Approximate values from a learned model for materials that may not exist.

Pa2Cr3B2Ir3 [P4/nmm] by ML-DFT-r2SCAN -> compression modulus 202 GPa
Li2Ta2Be4CuN7 [P21/c] by ML-G0W0 with spin-orbit coupling -> predicted band gap 1.81 eV